ML-estimated a lattice parameter of KHCl2F12 [I4/mcm] is 8.48 angstroms at RT.
ML-estimated a lattice parameter of Sn0.99Ga0.01Se2 [P42/mnm] is 4.302 angstroms at RT.
ML-estimated a lattice parameter of LaB6O12 [R3c] is 9.38 angstroms at RT.
ML-estimated a lattice parameter of Hf0.75Y0.25Ti3 [P63/mmc] is 4.562 angstroms at RT.
ML-estimated a lattice parameter of InSiGe5 [P4/mmm] is 5.129 angstroms at RT.